Machine-learned estimates follow: all values approximate what the named method would give, and none is a calculation or measurement. Some random noise has been added.

If you need the work of separation (relaxed separated slabs minus the joined interface, per unit area, with the impurity on its preferred side) for the Ag(111)/Ta-ended TaN(10-11) (tungsten carbide structure) junction incorporating 1.4e15 atoms/cm² of Zr (remark: not checked against measurements), ML-predicted r2SCAN gives 2.1 J/m².
Question: For an overlayer of Cd(0001) on Al-ended aluminium diboride-type AlB2(0001) with 7.4e14 S atoms per square centimetre at the buried interface (remark: this method has passed no lab check, and failed one on pairs that react), what is the impurity-modified work of separation in ML-predicted r2SCAN+rVV10? Answer: 0.6 J/m².
We report the ML-predicted r2SCAN relaxed interfacial work of separation for the Cu(111)/YF3(010) (β-YF3 structure) boundary decorated with C at a dose of 7.2e14 cm^-2 (remark: not checked against measurements) as 0.0 J/m².
In ML-predicted r2SCAN, the work of separation (relaxed separated slabs minus the joined interface, per unit area, with the impurity on its preferred side) associated with a film of Li(110) on ζ-Fe2N-type Mo2C(111) with 6.1 atoms of H per square nanometre at the interface (remark: not checked against measurements) is 2.69 J/m².
The ML-predicted r2SCAN+rVV10 result for the work of adhesion (energy per area to part the interface into relaxed surfaces, leaving the impurity where the energy is lower) of Ir(001) on rock salt-type NaF(001) with Zr at 6.4 atoms per nm² between them (remark: this method failed a lab check: a work of adhesion's change between two substrates) is 1.0 J/m2.
The entry for the Ni(111)-on-Si3N4(0001) (β-silicon nitride structure) interface carrying 4.0 F atoms per square nanometre (remark: this method failed its lab check) records the ML-predicted r2SCAN+rVV10 relaxed adhesion energy (work per area to split the interface, minimized over which surface keeps the impurity) as about 1.15 J/m².
The relaxed work of separation (cost per unit area of detaching the film, with the impurity on the more favourable face) that ML-predicted r2SCAN assigns to Sb(0001) on CoSi2(110) (fluorite structure) with 2.5 atoms/nm² of F where the two meet (remark: not checked against measurements) is 0.6 J/m².
The ML-predicted r2SCAN functional places the relaxed separation energy per unit area for Cu(111) on corundum-type Al2O3(11-20) with 3.7 O atoms per square nanometre trapped beneath the film (remark: not checked against measurements) at 1.5 J/m2.
The ML-predicted r2SCAN functional places the work of separation after relaxation for In(101) deposited over 0.90 ML of Cl on zircon-type HfSiO4(101) (remark: not checked against measurements) at about 0.8 J/m2.
Within the ML-predicted r2SCAN approximation, the relaxed separation work (lower of the values for leaving the impurity on the film or on the substrate) for an overlayer of Pb(001) on NiSi(111) (MnP structure) with 12.3 Cl atoms per square nanometre at the buried interface (remark: not checked against measurements) takes the value about 0.56 J/m2.
In the ML-predicted r2SCAN+rVV10 description of the Rh(111)/Pt-ended delafossite-type PtCoO2(0001) interface after the addition of C at an areal density of 6.3 nm^-2 (remark: this method has passed no lab check, and failed one on pairs that react), the interfacial work of separation (both surfaces relaxed, impurity retained by the one that binds it more strongly) is 4.9 J/m².
